Machine-learning estimates, not calculations

Cmmm Ta5B6(010) on Ibam Ba2ZnBi2(010) / ML-estimated r2SCAN+rVV10 (remark: this method failed a lab check: work of separation) / separation work 1.53 J/m^2
film of tetragonal Nb<sub>5</sub>Se<sub>4</sub> (110) on orthorhombic Ir<sub>2</sub>Si (100) / ML-estimated r2SCAN+rVV10 / separation work 2.61 J/m^2
film of tetragonal TiAl (101) on cubic InAs (111)A / ML-estimated r2SCAN+rVV10 (remark: this method failed a lab check: work of separation) / separation work 1.9 J/m^2
Pm-3m SrHg(110) on R-3c Ga2O3(01-12) / ML-estimated r2SCAN+rVV10 (remark: this method failed a lab check: work of separation) / separation work 1.67 J/m^2
P6/mmm TaB2(10-11) on P63/mmc Tc(0001) / ML-estimated r2SCAN+rVV10 / separation work 4.07 J/m^2
film of C15 ScNi<sub>2</sub> (111) on β-W (111) / ML-estimated r2SCAN+rVV10 / separation work 5.14 J/m^2
Pm-3m YPt3(100) on P42/mnm NiF2(100) / ML-estimated r2SCAN+rVV10 (remark: this method failed a lab check: work of separation) / separation work 1.09 J/m^2
film of cubic TiRu (110) on cubic TiW (100) [bcc (100)] / ML-estimated r2SCAN+rVV10 / separation work 4.46 J/m^2
film of hexagonal LaGa<sub>2</sub> (10-12) on monoclinic ZrTe<sub>3</sub> (001) / ML-estimated r2SCAN+rVV10 / separation work 1.32 J/m^2
Ce (001)–Ni<sub>2</sub>Si (100) interface / ML-estimated r2SCAN+rVV10 (remark: this method has passed no lab check, and failed one on pairs that react) / ideal work of separation (W<sub>sep</sub>) 3.44 J/m^2
film of C15 ScNi<sub>2</sub> (111) on cubic LuNiSb (110) / ML-estimated r2SCAN+rVV10 (remark: this method failed a lab check: work of separation) / separation work 2.87 J/m^2
Ti (0001)–TiAl-terminated Ti<sub>3</sub>AlN (111) interface / ML-estimated r2SCAN+rVV10 (remark: this method has passed no lab check, and failed one on pairs that react) / ideal work of separation (W<sub>sep</sub>) 4.35 J/m^2
film of monoclinic Pd<sub>7</sub>Se<sub>2</sub> (001) on WC-type ZrTe (10-10) / ML-estimated r2SCAN+rVV10 / separation work 1.37 J/m^2
film of cubic PdCu<sub>3</sub> (110) on C15 PrMg<sub>2</sub> (110) / ML-estimated r2SCAN+rVV10 / separation work 3.14 J/m^2
film of hexagonal PtSn (10-10) on tetragonal PbClF (001) / ML-estimated r2SCAN+rVV10 (remark: this method failed a lab check: work of separation) / separation work 0.31 J/m^2
film of cubic Fe<sub>4</sub>N (100) on monoclinic Hf<sub>2</sub>Te (001) / ML-estimated r2SCAN+rVV10 / separation work 2.35 J/m^2